# Neural-network predictions for materials that may not exist

[ML-HSE06] tetragonal Y2Pu3Br12 (I4mm): predicted band gap = 0.2 eV
[ML-HSE06] monoclinic Be(NH2)2 (P21/c): predicted band gap = 5.3 eV
[ML-HSE06] orthorhombic K2PtCNBr5 (Pnma): predicted band gap = 2.8 eV
[ML-HSE06] Mg6Ta4As4O21 (P1): predicted band gap = 3.0 eV
[ML-DD-r2SCANH with spin-orbit coupling] rhombohedral LiCaI3 (R3c): predicted band gap = 6.0 eV
[ML-HSE06] rhombohedral Al4RhF15 (R32): predicted band gap = 4.5 eV
[ML-DD-RSH-CAM with spin-orbit coupling] triclinic Y2CdCuPd3F17 (P-1): predicted band gap = 6.0 eV
[ML-HSE06] triclinic ordered Rb2OsI0.5Br4Cl1.5 (P-1): predicted band gap = 1.3 eV
[ML-HSE06] triclinic K9Na2Nb2Se18S (P-1): predicted band gap = 1.8 eV
[ML-HSE06] tetragonal Sr2CrTaO6 (I4/m): predicted band gap = 4.0 eV
[ML-HSE06] hexagonal La3PdGa3Ge2 (P-62m): predicted band gap = 0.0 eV
[ML-HSE06] monoclinic BeB2O4 (P21/m): predicted band gap = 9.4 eV
[ML-HSE06] SrHgCl2 (R-3m): predicted band gap = 4.2 eV
[ML-HSE06] LiCu2PSe4 (I-4): predicted band gap = 1.7 eV
[ML-DD-RSH-CAM with spin-orbit coupling] orthorhombic NaGe2N3 (Cmc21): predicted band gap = 4.7 eV
[ML-HSE06] Sn3TeS2 (P-3m1): predicted band gap = 0.0 eV
[ML-HSE06] triclinic KNi5Nb3O13 (P-1): predicted band gap = 4.2 eV
[ML-HSE06] cubic KLiV5Fe5Se16 (F-43m): predicted band gap = 0.6 eV
[ML-HSE06] monoclinic H14C14N2O3 (Pc): predicted band gap = 3.2 eV
[ML-HSE06] trigonal LiAgSnF6 (P312): predicted band gap = 4.1 eV
[ML-HSE06] tetragonal Fr2MnBr5F (I4mm): predicted band gap = 1.2 eV
[ML-HSE06] tetragonal RbBa2CaMn4As5 (P4mm): predicted band gap = 1.1 eV
[ML-HSE06] NaLa2Sb3O11 (Pn-3): predicted band gap = 3.5 eV
[ML-HSE06] tetragonal ordered Hg0.5Mg0.5GeP2 (I-42m): predicted band gap = 0.9 eV
[ML-HSE06] Rb2KNaTc2O3(PO4)2 (R3): predicted band gap = 3.0 eV
[ML-DD-RSH-CAM with spin-orbit coupling] rhombohedral Sc2Se2S (R-3m): predicted band gap = 1.7 eV
[ML-G0W0 with spin-orbit coupling] C14H22O4 (P21): predicted band gap = 7.3 eV
[ML-DD-r2SCANH with spin-orbit coupling] rhombohedral Sr3Si2Te3N (R3m): predicted band gap = 1.5 eV
[ML-HSE06] SrCaHf2O6 (Cmcm): predicted band gap = 5.7 eV
[ML-HSE06] rhombohedral Zr10Sc6Ga2Bi9Sb3 (R3m): predicted band gap = 0.0 eV
[ML-HSE06] monoclinic C12H9BrFN3O3 (Cc): predicted band gap = 3.4 eV
[ML-HSE06] triclinic C15H13HoN2F3 (P-1) (remark: 4f levels left out): predicted band gap = 2.8 eV